Machine-learning estimates, not calculations

At the estimated r2SCAN+rVV10 level, PrMg(110)/Zr(10-10) shows a work of separation of 2.28 J/m².
According to estimated r2SCAN+rVV10, Cs2GeF6(110)/RuSb2(110) has a work of separation of 0.35 J/m².